Estimates, from a fitted model

For each compound: ML-estimated bandgap [eV]; ML-estimated thermal conductivity κ [W/(m K)]; ML-estimated highest optical phonon frequency [cm⁻¹]; ML-estimated linear thermal expansion coefficient [ppm/K]
SnK₂I₆ | 1.52 0.480 177 37.9
Cs₂HgSe₀.₅S₁.₅ | 3.00 0.474 330 27.4
K₂Nd₀.₀₂In₀.₉₈LuTe₄ (I4/mcm) | 1.81 0.68 187 24.0
In3GaTeS9 | 2.32 0.92 412 12.8
LiTaSe₂O₇ | 4.41 1.78 953 16.9
EuBi3PtO8 | 1.66 1.61 659 10.0
Al₁.₆₅Ga₀.₃₅N₂ | 5.38 24.5 793 4.2
Zn0.1Mg0.9WO4 | 4.10 3.63 924 8.3
Al₂LiSbO₆ | 5.46 7.2 811 9.0
Ge₂S | 1.03 4.50 325 16.8
CuEu₂Ge₂S₆O | 1.96 1.36 578 10.7
K1.96Rb0.04Te3 | 1.00 0.79 185 32.1
SrSbB (P4/nmm) | 0.92 4.52 857 13.3
Ba2As1.35Sb0.65S5 | 1.90 0.70 409 16.9
Cs₄SnHg₃I₁₂ | 1.50 0.230 177 32.6
Cd0.4Mg0.6Se | 3.01 2.68 303 4.7